Estimates, from a fitted model

# ML-estimated static dielectric constant ε(0); ML-estimated Debye temperature [kelvins]; ML-estimated bulk modulus B [gigapascals]; ML-estimated formation energy [eV/atom]; ML-estimated band gap [eV]
TlCa₂PrCu₂O₇: 22.4 385 108 -2.1 1.5
AgZnRe₂O₇: 17.0 352 147 -1.5 1.0
monoclinic Ca₂WCdO₆ (P2₁/c, No. 14): 21.8 417 137 -2.6 3.4
Ce₂Hf₃Sn₃Sb₂O₂₀: 17.4 435 158 -2.8 3.4
Ba₁.₈₅O₄SnSr₀.₁₅: 18.2 387 120 -2.7 4.0
CdZr₀.₅₇Ti₀.₄₃O₃: 39.6 439 158 -2.7 3.6
GeI₂.₄F₁.₆: 5.8 119 10.1 -1.2 3.3
Rb2NaVO4 (Cmc21): 7.6 278 36.5 -2.3 3.9
LuCoI₃: 8.1 123 18.8 -1.0 2.1
Al₀.₇₄Co₂.₂₆O₄: 10.3 573 217 -1.9 2.0
CeTaTeO₆: 25.6 332 89 -2.7 2.7
Cr₀.₃₇V₀.₆₃O₂: 9.3 470 63 -2.4 2.3
Bi₀.₃₆Y₀.₆₄VO₄: 21.5 387 124 -2.7 2.7
BaLa₂GeO₆: 19.7 380 111 -3.2 4.8
Ba2Ti2CuO7: 20.1 391 103 -3.0 2.5
PrH₆Mn₃O₉: 12.0 468 82 -1.8 2.2
Sr₃LaBi₃O₁₂: 17.9 355 118 -2.1 2.4
CaEuCoO₄: 16.9 424 145 -2.7 1.9
Al₀.₂In₀.₈Sb: 15.7 218 48.6 -0.18 0.55
Ga₀.₉₁In₀.₀₉N: 10.3 591 187 -0.65 2.9
BaCa0.87Gd0.13O3: 15.2 344 82 -2.7 3.8
PbTi₀.₃₈Sn₀.₆₂O₃: 629 313 107 -2.0 3.3
Cs₂OsI₆: 7.2 91.0 11.6 -0.8 1.1
Cs₅O₄Tl: 11.1 134 27.4 -1.3 2.1